Surrogate-model predictions

1. CoGa(110) [Pm3̄m]/NaBr(110) [Fm3̄m] interface: ML-predicted r2SCAN+rVV10 (remark: this method failed a lab check: work of separation) work of separation 0.63 J m-2
2. YCo₅(0001) [P6/mmm]/LaNi₂(111) [Fd3̄m] interface: ML-predicted r2SCAN+rVV10 work of separation 3.69 J m-2
3. CoGa(110) [Pm3̄m]/TmMg(110) [Pm3̄m] interface: ML-predicted r2SCAN+rVV10 work of separation 3.04 J m-2
4. Im-3m Cs(110) on Fd-3m LaNi2(100): ML-predicted r2SCAN+rVV10 work of separation 0.66 J m-2